These calculated values have been blurred a little, so none is exact

formula & space group & system & theory & remark & result \\
\hline
diamond cubic Si & Fd-3m & interstitial H and an interstitial N atom on neighbouring sites & approximate HSE06 & - & binding energy with pair and constituents neutral 2.95 eV \\
monoclinic HfO2 & - & F_i-H_i pair & approximate HSE06 & F_i–H_i can rearrange into a lower defect; F_i can rearrange into a lower defect & energy lowering upon pairing, F_i(-1) + H_i(+1) → F_i–H_i(0) 0.6 eV \\
α-Al2O3 & - & C_Al-Y_Al pair & approximate HSE06 & - & charge-neutral pair binding energy -0.03 eV \\
α-quartz SiO2 & P3221 & As_Si-B_Si pair & approximate HSE06 & the host may rearrange around As_Si–B_Si(-2) & binding energy (positive if they attract) (As_Si(-1) + B_Si(-1) → As_Si–B_Si(-2)) -0.34 eV \\
HfZrO4 & Pc & Ti_Hf-Y_Hf pair, an ordered alloy & approximate HSE06 & the host may rearrange around Ti_Hf–Y_Hf(+1) & stabilization energy of the pair in Ti_Hf(+1) + Y_Hf(0) → Ti_Hf–Y_Hf(+1) 0.21 eV \\
β-Ga2O3 & - & nearest-neighbour pair of substitutional N on the O site and a single In atom replacing Ga & approximate HSE06 & In_Ga–N_O(+4) can rearrange into a lower defect; In_Ga–N_O(+4) has rearranged away from the named sites; In_Ga–N_O(+4) may not be converged; the host may rearrange around In_Ga–N_O(+4) & binding energy (positive if they attract) (In_Ga(0) + N_O(+4) → In_Ga–N_O(+4)) -1.64 eV \\